Surrogate-model predictions

At the ML-predicted HSE06 level, a titanium dopant on a hafnium site neighboring an interstitial copper atom in monoclinic hafnium oxide (space group P2_1/c) (remark: shallow levels aren't counted) shows a (+/0) thermodynamic transition level above the valence band edge of 3.34 eV. According to ML-estimated HSE06, a carbon dopant on a nitrogen site neighboring interstitial nitrogen in wurtzite gallium nitride (space group P6_3mc) (remark: shallow levels aren't counted) has a (2+/0) thermodynamic transition level above the valence band edge of 1.38 eV. At the surrogate HSE06 level, a potassium dopant on a silicon site neighboring a tellurium dopant on an oxygen site in sinoite (disilicon dinitride oxide) (remark: shallow levels aren't counted) shows a (2-/3-) thermodynamic transition level above the valence band edge of 4.32 eV. According to ML-predicted HSE06, an indium dopant on a hafnium site neighboring a phosphorus dopant on an oxygen site in hafnium silicate (HfSiO4) (space group I4_1/amd) (remark: shallow levels aren't counted) has a (0/-) thermodynamic transition level above the valence band edge of 3.13 eV. At the estimated HSE06 level, a magnesium dopant on a silicon site neighboring an interstitial potassium atom in 4H-silicon carbide (remark: shallow levels aren't counted) shows a (0/-) thermodynamic transition level above the valence band edge of 0.75 eV. According to ML-estimated HSE06, a tungsten dopant on an aluminum site neighboring the oxygen vacancy in α-alumina (remark: shallow levels aren't counted) has a (0/-) thermodynamic transition level above the valence band edge of 6.08 eV. According to surrogate HSE06, Te on Si's site next to interstitial Mn in diamond cubic Si (space group Fd-3m) (remark: shallow levels aren't counted) has a (+/0) thermodynamic transition level above the valence band edge of 1.13 eV. At the estimated HSE06 level, a carbon dopant on an oxygen site neighboring a nitrogen dopant on an oxygen site in cubic scandium oxide (space group Ia-3) (remark: shallow levels aren't counted) shows a (5+/3+) thermodynamic transition level above the valence band edge of 2.28 eV.